Estimated by a model fitted to DFT

We ran estimated r²SCAN on Cr_i migration in ordered Si0.5Ge0.5 (F-43m, No. 216) (ordered zinc-blende, 1- charge state) and found that its migration barrier is 0.73 eV.
We ran ML-estimated HSE06 on the tantalum-scandium pair (TaAl–ScAl) in α-Al2O3 (R-3c, No. 167) and found that its complex binding energy (Fermi energy at the conduction band edge, isolated defects minus complex) is 0.76 eV.
When the zinc-phosphorus pair (ZnSi–PSi) in 4H-SiC (P6_3mc, No. 186) is calculated with ML-HSE06, the complex binding energy (neutral pair from neutral constituents, isolated defects minus complex) is 3.32 eV.
When the magnesium-boron pair (MgSn–BSn) in alpha-SnO (P4/nmm, No. 129) is calculated with ML-predicted HSE06, the complex binding energy (B_Sn^{•} + Mg_Sn^{×} ⇌ (B_Sn–Mg_Sn)^{•}, isolated defects minus complex) is 0.34 eV.
We ran ML-predicted HSE06 on Hf_i migration in Si2N2O (Cmc2_1, No. 36) (orthorhombic, neutral charge state) and found that its migration barrier is 1.2 eV.
When Ge_i migration in ZnTe (F-43m, No. 216) (zinc-blende, neutral charge state) is calculated with estimated r²SCAN, the migration barrier is 0.56 eV.
When the nitrogen-chlorine pair (NO–ClO) in rutile (TiO2) is calculated with ML-predicted HSE06, the complex binding energy (Cl_O^{•} + N_O^{•••••} ⇌ (Cl_O–N_O)^{••••••}, isolated defects minus complex) is 0.15 eV.
We ran estimated HSE06 on the silicon-sodium pair (SiIn–NaIn) in zinc-blende InP and found that its complex binding energy (Fermi energy at the valence band edge, isolated defects minus complex) is 0.43 eV.
We ran ML-predicted HSE06 on the hydrogen-yttrium pair (H_i–Y_B) in h-BN (P6_3/mmc, No. 194) and found that its complex binding energy (Y_B^{×} + H_i^{•} ⇌ (Y_B–H_i)^{•}, isolated defects minus complex) is 1.96 eV.
We ran ML-HSE06 on Ag on Zn's site next to I on O's site in wurtzite ZnO (P63mc) (remark: shallow levels aren't counted) and found that its (2+/+) thermodynamic transition level above the valence band edge is 0.26 eV.
We ran ML-HSE06 on the nickel-lanthanum pair (NiZr–LaZr) in monoclinic ZrO2 (P2_1/c, No. 14) (remark: shallow levels aren't counted) and found that its (2-/3-) thermodynamic transition level above the valence band edge is 1.99 eV.
We ran ML-predicted r²SCAN on B migration by the interstitial mechanism in InGaAs2 (P-4m2) (ordered zinc-blende, charge -1) and found that its migration barrier is 0.98 eV.
When the lutetium-silver pair (LuW–AgW) in 2H-WSe2 is calculated with surrogate HSE06, the complex binding energy (Ag_W′ + Lu_W′′ ⇌ (Ag_W–Lu_W)′′′, isolated defects minus complex) is 0.04 eV.
When Al on Hf's site next to Li on Zr's site in HfZrO4 (Pc) (an ordered alloy) is calculated with ML-estimated HSE06 (remark: shallow levels aren't counted), the (2-/4-) thermodynamic transition level above the valence band edge is 2.03 eV.
We ran estimated HSE06 on the yttrium-copper pair (YIn–CuIn) in c-In2O3 and found that its complex binding energy (Cu_In′′ + Y_In^{×} ⇌ (Cu_In–Y_In)′′, isolated defects minus complex) is 0.08 eV.
We ran ML-HSE06 on Nb on W's site next to Sn on W's site in 2H-WS2 (P63/mmc) and found that its complex binding energy (neutral pair from neutral constituents, isolated defects minus complex) is -0.12 eV.